Estimated by a model fitted to DFT

When the Na–Li complex (Na_Hf–Liᵢ) in baddeleyite-type hafnia is calculated with ML-hybrid DFT (HSE06) (remark: shallow levels aren't counted), the transition level above valence band (+2/+1) is 0.31 eV.
When a complex of the Si vacancy and interstitial vanadium in α-quartz silicon dioxide (space group P3₂21) is calculated with estimated hybrid DFT (HSE06) (remark: shallow levels aren't counted), the transition level above valence band (+2/+1) is 0.58 eV.
We ran estimated hybrid DFT (HSE06) on the Ge–Mn complex (Ge_Al–Mn_Al) in w-aluminum nitride and found that its binding energy (positive if they attract) (Ge_Al(+1) + Mn_Al(+2) → Ge_Al–Mn_Al(+3)) is -1.1 eV.
When diffusion of O-site Br via O vacancies in zircon-type hafnium orthosilicate (space group I4₁/amd) (q=+1) is calculated with ML-predicted DFT (r2SCAN), the migration barrier is 4.16 eV.
When the N–Te complex (N_Si–Te_C) in 3C-silicon carbide is calculated with ML-estimated hybrid DFT (HSE06) (remark: shallow levels aren't counted), the transition level above valence band (+3/+2) is 0.54 eV.
When the Mg–F complex (Mg_Al–Fᵢ) in alpha-aluminum oxide (space group R3̄c) is calculated with ML-estimated hybrid DFT (HSE06) (remark: shallow levels aren't counted), the transition level above valence band (+1/0) is 0.36 eV.
When Se on As's site next to interstitial N in zinc-blende GaAs (space group F-43m) is calculated with ML-hybrid DFT (HSE06), the binding energy (positive if they attract) (Fermi level at mid-gap) is 0.66 eV.
When the Zn–Co complex (Zn_Ga–Coᵢ) in hexagonal gallium(III) nitride is calculated with ML-estimated hybrid DFT (HSE06) (remark: shallow levels aren't counted), the transition level above valence band (+1/0) is 1.97 eV.
We ran ML-estimated hybrid DFT (HSE06) on the Cu–Ge complex (Cuᵢ–Geᵢ) in germanium-I and found that its binding energy (positive if they attract) (Cu_i(+1) + Ge_i(0) → Cu_i–Ge_i(+1)) is 0.51 eV.
We ran ML-estimated hybrid DFT (HSE06) on the Cu–Co complex (Cu_Mo–Coᵢ) in 2H-molybdenum disulphide (remark: shallow levels aren't counted) and found that its transition level above valence band (-1/-2) is 0.96 eV.
When the S–Zn complex (S_Se–Zn_W) in 2H-tungsten diselenide is calculated with ML-estimated hybrid DFT (HSE06) (remark: shallow levels aren't counted), the transition level above valence band (0/-1) is 0.43 eV.
We ran ML-predicted hybrid DFT (HSE06) on Pt on Si's site next to interstitial Cl in diamond cubic Si (space group Fd-3m) and found that its binding energy (positive if they attract) (Fermi level at mid-gap) is 0.96 eV.
We ran ML-hybrid DFT (HSE06) on La on Zr's site next to interstitial N in monoclinic ZrO2 (space group P21/c) (remark: shallow levels aren't counted) and found that its transition level above valence band (0/-2) is 2.8 eV.
We ran ML-predicted hybrid DFT (HSE06) on the Sc–Li complex (Sc_Hf–Liᵢ) in HZO (space group Pc) (ordered alloy structure) and found that its binding energy (positive if they attract) (between neutral defects) is 4.99 eV.
We ran surrogate hybrid DFT (HSE06) on the N–P complex (N_O–P_O) in A-lanthana and found that its binding energy (positive if they attract) (N_O(+1) + P_O(+5) → N_O–P_O(+6)) is 2.11 eV.
When the O–Sr complex (O_P–Sr_Ga) in 3C-gallium(III) phosphide is calculated with ML-estimated hybrid DFT (HSE06) (remark: shallow levels aren't counted), the transition level above valence band (0/-1) is 1.82 eV.
When Al on Ga's site next to Fe on Ga's site in beta-Ga2O3 (space group C2/m) is calculated with estimated hybrid DFT (HSE06) (remark: shallow levels aren't counted), the transition level above valence band (+1/0) is 0.67 eV.